At the ML-r²SCAN, quasi-harmonic to first order level, monoclinic Bi4Sn4Y7La7 (space group C2/m) shows a mean linear thermal expansion coefficient at 300 K from r2SCAN of 11.3 ×10⁻⁶ K⁻¹.
According to ML-r²SCAN, quasi-harmonic to first order, CaAgPb (space group P-6m2) has a mean linear thermal expansion coefficient at 300 K from r2SCAN of 19.6 ×10⁻⁶ K⁻¹.
At the ML-r²SCAN+rVV10 level, monoclinic MoO3 (molybdic oxide) (space group P21/m) shows a mean linear CTE at 300 K of 16.1 ×10⁻⁶ K⁻¹.
At the ML-r²SCAN, quasi-harmonic to first order level, tetragonal AgTiHf2C (space group P4/mmm) shows a mean linear thermal expansion coefficient at 300 K from r2SCAN of 6.4 ×10⁻⁶ K⁻¹.
At the ML-r2SCAN level, orthorhombic Au2ZnSc (space group Amm2) shows a mean linear CTE at 300 K of 15.4 ×10⁻⁶ K⁻¹.
According to ML-r²SCAN+rVV10, quasi-harmonic to first order, orthorhombic Na5Tl2Bi2TeRh3 (space group Pmma) has a mean linear thermal expansion coefficient at 300 K from r2SCAN of 23.7 ×10⁻⁶ K⁻¹.
According to ML-r2SCAN, Au3B7O13Cl (space group F-43c) has a mean linear CTE at 300 K of 7.1 ×10⁻⁶ K⁻¹.
According to ML-r²SCAN, quasi-harmonic to first order, Pd3Si (space group Pmmn) has a mean linear thermal expansion coefficient at 300 K from r2SCAN of 13.1 ×10⁻⁶ K⁻¹.